ML-r²SCAN+rVV10 gives PtSn2(111)/SrZnF4(112) (remark: this method failed a lab check) a separation work of 0.50 J m⁻².

ML-r2SCAN meta-GGA predicts that Li2Sn2S3 (P-1) has a modulus of elasticity in shear of 13.8 GPa.

ML-r²SCAN+rVV10 predicts that WO3(001)/BiNbO4(010) (remark: this method failed a lab check) has a separation work of 0.28 J m⁻².

ML-r2SCAN meta-GGA predicts that Sr2La3Si5Pd20Au5 (P4/mmm) has a Drude plasma energy ħΩ_p of 3.21 eV.

ML-DFT (PBEsol) predicts that Li2Co4Ge3P (P4mm) has an estimated energy gap of 0.00 eV.

ML-HSE06 on a learned potential's paths predicts that O migration by the vacancy mechanism in Y3O4Cl (Cmcm) (charge: -2, path: the easiest) has a diffusion barrier of 0.76 eV.

ML-HSE06 hybrid DFT gives ordered KTe0.5Se1.5 (210) (P2_13) (from the bulk band edges) an ionization potential (IP) of 5.25 eV.

ML-r2SCAN meta-GGA predicts that aluminum containing dissolved gallium at 750 kelvin has a ΔG_seg (bulk → GB) of -0.24 eV.

ML-r2SCAN meta-GGA predicts that the (001) surface of Pd5Ag3Ge4 (Pmm2) has a surface energy γ of 0.94 J m⁻².

ML-r²SCAN+rVV10 gives amorphous Si49Zr42Ge9 oxide (remark: a learned potential made the glass) a gravimetric density of 3.63 g/cc.

ML-r²SCAN+rVV10 with HSE06 band edges gives Cd(0001) on LaGaO3(010) (orthorhombic perovskite structure) an n-type barrier height of 2.43 eV.

ML-r2SCAN meta-GGA gives Ca2Mg3Ag2In (Cm) an estimated energy gap of 0.00 eV.

ML-r²SCAN with HSE06's shift gives amorphous Si64B17Al15Ta4 oxide (remark: a learned potential made the glass; this method failed a lab check) an estimated Tauc band gap of 6.16 eV.

ML-r2SCAN meta-GGA predicts that aluminum containing dissolved palladium at 500 kelvin has a ΔG_seg (bulk → GB) of -0.38 eV.

ML-r²SCAN+rVV10 with HSE06 band edges predicts that a Pt_S center in SrTeS2 (Pnna) (remark: further charges may be stable) has a donor level (+/0) above E_v of 0.59 eV.

ML-r2SCAN meta-GGA gives the Y3Ba–HfO2 interface, interfacial oxygen 2 nm⁻² (remark: a learned potential made the glass; this method failed a lab check) a metal gate effective work function of 3.25 eV.